Estimates from a network trained on simulations

non-crystalline Ge15Si19As16Se27S23 (at.%) | ML-r2SCAN+D3 (remark: a learned potential made the glass) | formation energy: -0.3 eV/atom
non-crystalline Ga19Sb43Te24S14 (at.%) | ML-r2SCAN+D3 (remark: a learned potential made the glass) | formation energy: -0.2 eV/atom
non-crystalline Sr0.4Si0.4Y0.2O1.225N0.183 | ML-r2SCAN meta-GGA (remark: a learned potential made the glass) | formation energy: -3.0 eV/atom
non-crystalline Al0.65Si0.35O1.218N0.305 | ML-r2SCAN meta-GGA (remark: a learned potential made the glass) | formation energy: -2.6 eV/atom
non-crystalline (Al2O3)0.562(SiO2)0.328(SrO)0.109 | ML-r2SCAN meta-GGA (remark: a learned potential made the glass) | formation energy: -3.1 eV/atom
amorphous Te13Ge9S78 | ML-r2SCAN+D3 (remark: a learned potential made the glass) | formation energy: 0.0 eV/atom
non-crystalline Si0.7Ta0.21Ti0.09O1.428N0.451 | ML-r2SCAN meta-GGA (remark: a learned potential made the glass) | formation energy: -2.4 eV/atom
non-crystalline (SrO)0.814(Y2O3)0.13(SiO2)0.056 | ML-r2SCAN meta-GGA (remark: a learned potential made the glass) | formation energy: -3.0 eV/atom